ML-HSE06 with spin–orbit coupling gives a Ge/In0.6875Ga0.3125As0.5625P0.4375 heterostructure grown on Ge(110) (remark: this method failed a lab check) a CBO (In0.6875Ga0.3125As0.5625P0.4375 − Ge) of -0.18 eV.